| crystal | space group | functional | result |
|---|---|---|---|
| monoclinic Na2Cu2USe4 | C2/m | ML-HSE06 with spin-orbit coupling where it matters, averaged at 300 K, over all directions | ⟨m_h*⟩ (HSE06) 1.14 mₑ |
| monoclinic In4CrBr7 | C2/m | ML-HSE06 | estimated band gap E_g 0.87 eV |